At the ML-r²SCAN+U level, BiTiNbO6 (P21) (at 300 K) shows an isotopically pure lattice thermal conductivity of 2.0 W/(m K).

According to ML-r²SCAN+rVV10, Cu₂ZnSnS₄ (P1, triclinic) (temperature: 300) has a mean lattice thermal conductivity with one isotope of each element at 300 K by the Boltzmann equation in r2SCAN of 9 W/(m K).

According to ML-r²SCAN+U, Mn3Cr2Si3O12 (Ia-3d) (at 300 K) has an isotopically pure lattice thermal conductivity of 3.2 W/(m K).

At the ML-r²SCAN+rVV10 level, Be5PdTe6 (P42/mmc) (temperature: 300) shows a mean lattice thermal conductivity with one isotope of each element at 300 K by the Boltzmann equation in r2SCAN of 31 W/(m K).

According to ML-DFT (r2SCAN), Na₄H₃Cl (R3̄m, rhombohedral) (calculated at 300 K) has an isotopically pure lattice thermal conductivity of 2.3 W/(m K).

According to ML-DFT (r2SCAN), RaCa₂O₃ (P3̄m1, trigonal) (calculated at 300 K) has an isotopically pure lattice thermal conductivity of 2.9 W/(m K).

At the ML-DFT (r2SCAN) level, Rb₃P₆N₁₁ (P4₁32, cubic) (calculated at 300 K) shows an isotopically pure lattice thermal conductivity of 2.6 W/(m K).

According to ML-DFT (r2SCAN), Rb₂K₄Au₃C₆ (C222₁, orthorhombic) (temperature: 300) has a mean lattice thermal conductivity with one isotope of each element at 300 K by the Boltzmann equation in r2SCAN of 1.2 W/(m K).

According to ML-DFT (r2SCAN), Ru2HfSi (Fm-3m) (at 300 K) has an isotopically pure lattice thermal conductivity of 18 W/(m K).

According to ML-DFT (r2SCAN), AgMg₂ScSe₄ (Cmmm, orthorhombic) has a mean lattice thermal conductivity with one isotope of each element at 300 K by the Boltzmann equation in r2SCAN of 1.8 W/(m K).

At the ML-r²SCAN+rVV10 level, Hg₂GeTe₄ (I4̄, tetragonal) (calculated at 300 K) shows an isotopically pure lattice thermal conductivity of 1.1 W/(m K).

According to ML-DFT (r2SCAN), La₂MgCN₄ (P4mm, tetragonal) (temperature: 300) has a mean lattice thermal conductivity with one isotope of each element at 300 K by the Boltzmann equation in r2SCAN of 4 W/(m K).